These calculated values have been blurred a little, so none is exact

Calculations on a complex of an Al_Si substitution and a Ti_Si substitution in beta-Si3N4 with approximate HSE06 yield a binding energy of the complex formed via Al_Si(0) + Ti_Si(0) → Al_Si–Ti_Si(0) of 0.13 eV. With approximate HSE06, we obtain for gallium substituting for hafnium paired with a Sc_Hf substitution in HfZrO4 (Pc) (an ordered alloy) a binding energy (attraction positive) for Ga_Hf(-1) + Sc_Hf(-1) → Ga_Hf–Sc_Hf(-2) of 0.04 eV. With approximate HSE06, we obtain for the P_Si-S_O complex in α-quartz SiO2 a binding energy of the +1 complex of 0.48 eV. Calculations on a vacancy left by a missing Si atom in the first coordination shell of the V_N defect in orthorhombic Si2N2O with approximate HSE06 (remark: v_N–v_Si(-3) can rearrange into a lower defect; v_N–v_Si(-3) may not be converged; v_N–v_Si can rearrange into a lower defect; v_N can rearrange into a lower defect; v_Si(-4) may not be converged; v_Si can rearrange into a lower defect) yield a pair binding energy for a Fermi level at the conduction band's bottom of -0.34 eV. Calculations on a complex of Ca on the Ga site and Zn substituting for Ga in hexagonal GaN with approximate HSE06 yield a binding energy for all-neutral constituents of 0.86 eV. Calculations on a complex of F substituting for O and a missing O atom in wurtzite BeO with approximate HSE06 yield a Fermi-level-dependent binding energy at mid-gap of 0.31 eV. Calculations on the La_Hf-La_Hf complex in hafnon (HfSiO4) with approximate HSE06 yield an energy released by the reaction La_Hf(-1) + La_Hf(0) → La_Hf–La_Hf(-1) of 0.13 eV. With approximate HSE06, we obtain for C on O's site next to interstitial H in monoclinic ZrO2 a binding energy for all-neutral constituents of 3.35 eV. Calculations on the C_Al-C_O pair in alpha-Al2O3 (R-3c) with approximate HSE06 (remark: the host may rearrange around C_Al–C_O(+7); C_Al–C_O(+7) may not be converged; C_O(+6) may not be converged; a level of C_Al–C_O may be missing) yield a binding energy of the +7 complex of 0.65 eV. With approximate HSE06, we obtain for the Si-on-B substitution and C on the B sublattice on neighbouring sites in c-BN a stabilization energy of the pair in C_B(-1) + Si_B(+1) → C_B–Si_B(0) of 1.96 eV. Calculations on the In_Zn-V_Se pair in zinc-blende ZnSe (F-43m) with approximate HSE06 yield a binding energy (positive if they attract) (Fermi level at the valence band's top) of -1.2 eV. Calculations on the Al_Ge-N_O pair in quartz-type GeO2 with approximate HSE06 (remark: Al_Ge–N_O(+2) has rearranged away from the named sites; the host may rearrange around Al_Ge–N_O(+2); the host may rearrange around N_O(+2)) yield a reaction energy gain for Al_Ge(0) + N_O(+2) → Al_Ge–N_O(+2) of 1.93 eV. Calculations on an interstitial H atom and one H atom in an interstitial position on neighbouring sites in cubic Sc2O3 (Ia-3) with approximate HSE06 yield a complex binding energy for total charge 0 of 0.54 eV. Calculations on C occupying one As site as a nearest neighbour of Ga at a site normally held by As in zinc-blende GaAs (F-43m) with approximate HSE06 yield an association energy for C_As(-1) + Ga_As(+1) + h⁺ → C_As–Ga_As(+1) of 0.23 eV. Calculations on F on Te's site next to a vacancy of Cd in sphalerite-type CdTe with approximate HSE06 yield a stabilization energy of the pair in F_Te(+1) + v_Cd(-2) → F_Te–v_Cd(-1) of 0.79 eV. With approximate HSE06, we obtain for the Al_Zn-Li_Zn pair in zincite (ZnO) (remark: a level of Li_Zn(0) may be missing; Li_Zn probably holds its hole too weakly here) a neutral-state association energy of 2.26 eV. Calculations on Mg occupying one In site with the In monovacancy as its nearest neighbour in bixbyite In2O3 (Ia-3) with approximate HSE06 yield a defect-pair binding energy for Mg_In(-1) + v_In(0) → Mg_In–v_In(-1) of 0.29 eV. With approximate HSE06, we obtain for the O_F-F_i pair in CaF2 (Fm-3m) a binding energy (positive if they attract) (O_F(0) + F_i(-1) → O_F–F_i(-1)) of 0.14 eV. Calculations on a single Re atom replacing W immediately neighbouring the H_i defect in 2H-WS2 with approximate HSE06 (remark: the donor level of Re_W is probably too deep) yield a binding energy for all-neutral constituents of 1.55 eV. Calculations on the Fe-on-Ti substitution and the V_O defect on neighbouring sites in antiferrodistortive SrTiO3 with approximate HSE06 (remark: sensitive to the host's soft mode; the perfect host can distort, which the reference lacks) yield a fixed-charge binding energy for Fe_Ti(-1) + v_O(+2) → Fe_Ti–v_O(+1) of 0.21 eV. With approximate HSE06, we obtain for a missing lanthanum atom next to interstitial hydrogen in rhombohedral LaAlO3 (R-3c) (remark: the host may rearrange around v_La–H_i(+2); a lower state of v_La–H_i(+2) may be missing) a defect-pair binding energy for v_La(+1) + H_i(+1) → v_La–H_i(+2) of 1.75 eV. Calculations on interstitial H next to interstitial H in 3C-SiC with approximate HSE06 yield a binding energy for E_F pinned at mid-gap of 0.18 eV. Calculations on a La_Hf substitution next to the O vacancy in monoclinic HfO2 (P21/c) with approximate HSE06 yield a pair binding energy (La_Hf(-1) + v_O(0) → La_Hf–v_O(-1)) of 0.28 eV. Calculations on the nearest-neighbour configuration of substitutional Hf on the In site and a vacant O site in crystalline InGaZnO4, with Ga and Zn ordered in rows with approximate HSE06 yield a charge-conserving binding energy for Hf_In(+1) + v_O(0) → Hf_In–v_O(+1) of -0.15 eV.